{"formula": "amorphous Ge46S32Se22", "xc": "ML-r2SCAN+rVV10", "remark": "a learned potential made the glass", "mass density (ρ) [g/cm^3]": 3.99}
{"formula": "a-Al–Si–B–O (15.7 at.% Al, 13.4 at.% Si, 8.2 at.% B and 62.7 at.% O)", "xc": "ML-r2SCAN+rVV10", "remark": "a learned potential made the glass", "mass density (ρ) [g/cm^3]": 2.42}